Estimated by a model fitted to DFT

Q: What does ML-estimated r2SCAN+rVV10 give for hexagonal PdTe (101̄0) deposited on cubic RuAl (111)?
A: The work per unit area to separate the interface into two free surfaces is 3.04 J m-2.

Task: estimate the ML-estimated r2SCAN+rVV10 result for R-3m Sb(01-15) on Pa-3 PdAs2(111).
Answer: work per unit area to separate the interface into two free surfaces 1.18 J m-2

Task: estimate the ML-estimated r2SCAN+rVV10 result for β-Co (110) deposited on cubic CsBr (110) (remark: this method failed a lab check: work of separation).
Answer: work per unit area to separate the interface into two free surfaces 0.55 J m-2

Task: estimate the ML-estimated r2SCAN+rVV10 result for hexagonal CdSe (0001)A deposited on orthorhombic BaBr₂ (001).
Answer: work per unit area to separate the interface into two free surfaces 0.34 J m-2

Task: estimate the ML-estimated r2SCAN+rVV10 result for Pm-3m Ti3AlN(110) on Pnma SrV2O6(001) (remark: this method failed a lab check: work of separation).
Answer: work per unit area to separate the interface into two free surfaces 3.08 J m-2

Q: What does ML-estimated r2SCAN+rVV10 give for orthorhombic IrGe (001) deposited on hexagonal WN (101̄0)?
A: The work per unit area to separate the interface into two free surfaces is 1.35 J m-2.

Q: What does ML-estimated r2SCAN+rVV10 give for P-6m2 MoC(11-20) on Pm-3m TmAu(111)?
A: The work per unit area to separate the interface into two free surfaces is 3.15 J m-2.

Task: estimate the ML-estimated r2SCAN+rVV10 result for antifluorite K₂Te (111) deposited on tetragonal Zr₃GeO₈ (101).
Answer: work per unit area to separate the interface into two free surfaces 1.08 J m-2